Surrogate-model predictions

P-3m1 HfTe2(0001) on P4/mmm TiAl(110) was studied in surrogate r2SCAN+rVV10, where its work of separation equals 0.92 J/m^2. the Fe(110)/ScB2(10−11) interface was studied in surrogate r2SCAN+rVV10 (remark: this method has passed no lab check, and failed one on pairs that react), where its work of separation equals 4.17 J/m^2.